{"formula": "amorphous SiO2/HfO2 with an oxide layer of 50% Ba and 50% Te", "xc": "ML-r2SCAN", "remark": "a learned potential made the glass; this method failed a lab check; the HfO2 is largely crystalline", "threshold voltage shift [V]": -1.04}
{"formula": "amorphous SiO2/HfO2 with an oxide layer of Yb", "xc": "ML-r2SCAN", "remark": "a learned potential made the glass; this method failed a lab check; the HfO2 is largely crystalline", "threshold voltage shift [V]": -0.25}
{"formula": "a-SiO2/a-HfO2 heterostructure with a ternary oxide interlayer of 75 cation% Ta and 25 cation% Mo", "xc": "ML-r2SCAN", "remark": "a learned potential made the glass; this method failed a lab check; the HfO2 is largely crystalline", "threshold voltage shift [V]": -0.29}
{"formula": "amorphous SiO2/HfO2 gate stack with 3.6×10¹⁴ cations/cm² in its 50% Nd–50% Tm oxide dipole layer", "xc": "ML-r2SCAN", "remark": "a learned potential made the glass; this method failed a lab check; the HfO2 is largely crystalline", "threshold voltage shift [V]": -0.42}
{"formula": "amorphous SiO2/HfO2 stack with a layer of scandium oxide", "xc": "ML-r2SCAN", "remark": "a learned potential made the glass; this method failed a lab check; the HfO2 is largely crystalline", "threshold voltage shift [V]": -0.12}
{"formula": "a-SiO2/a-HfO2 heterostructure with a ternary oxide interlayer of 75 cation% Sm and 25 cation% Pb", "xc": "ML-r2SCAN", "remark": "a learned potential made the glass; this method failed a lab check; the HfO2 is largely crystalline", "threshold voltage shift [V]": -0.63}
{"formula": "amorphous SiO2/HfO2 with an oxide layer of 75% Sc and 25% B", "xc": "ML-r2SCAN", "remark": "a learned potential made the glass; this method failed a lab check; the HfO2 is largely crystalline", "threshold voltage shift [V]": -0.13}
{"formula": "amorphous SiO2/HfO2 with an oxide layer of 50% P and 50% W", "xc": "ML-r2SCAN", "remark": "a learned potential made the glass; this method failed a lab check; the HfO2 is largely crystalline", "threshold voltage shift [V]": -0.35}
{"formula": "amorphous SiO2/HfO2 with an oxide layer of 50% Nd and 50% U, at 3.6×10¹⁴ cations/cm²", "xc": "ML-r2SCAN", "remark": "a learned potential made the glass; this method failed a lab check; the HfO2 is largely crystalline", "threshold voltage shift [V]": -0.28}
{"formula": "a-SiO2/a-HfO2 heterostructure with a ternary oxide interlayer of 50 cation% Dy and 50 cation% Nd", "xc": "ML-r2SCAN", "remark": "a learned potential made the glass; this method failed a lab check; the HfO2 is largely crystalline", "threshold voltage shift [V]": -0.49}
{"formula": "amorphous SiO2/HfO2 with an oxide layer of 75% La and 25% Sc", "xc": "ML-r2SCAN", "remark": "a learned potential made the glass; this method failed a lab check; the HfO2 is largely crystalline", "threshold voltage shift [V]": -0.54}
{"formula": "a-SiO2/a-HfO2 heterostructure with a ternary oxide interlayer of 75 cation% Ga and 25 cation% Zr", "xc": "ML-r2SCAN", "remark": "a learned potential made the glass; this method failed a lab check; the HfO2 is largely crystalline", "threshold voltage shift [V]": 0.08}
{"formula": "amorphous SiO2/HfO2 stack with a layer of promethium oxide at a cation areal density of 10.9×10¹⁴ cm⁻²", "xc": "ML-r2SCAN", "remark": "a learned potential made the glass; this method failed a lab check; the HfO2 is largely crystalline", "threshold voltage shift [V]": -0.55}
{"formula": "amorphous SiO2/HfO2 with an oxide layer of 50% Mg and 50% Ho, at 10.9×10¹⁴ cations/cm²", "xc": "ML-r2SCAN", "remark": "a learned potential made the glass; this method failed a lab check; the HfO2 is largely crystalline", "threshold voltage shift [V]": -0.34}
{"formula": "amorphous SiO2/HfO2 with an oxide layer of 75% Po and 25% Al", "xc": "ML-r2SCAN", "remark": "a learned potential made the glass; this method failed a lab check; the HfO2 is largely crystalline", "threshold voltage shift [V]": -0.75}
{"formula": "a-SiO2/a-HfO2 heterostructure with a ternary oxide interlayer of 75 cation% Ba and 25 cation% La", "xc": "ML-r2SCAN", "remark": "a learned potential made the glass; this method failed a lab check; the HfO2 is largely crystalline", "threshold voltage shift [V]": -1.21}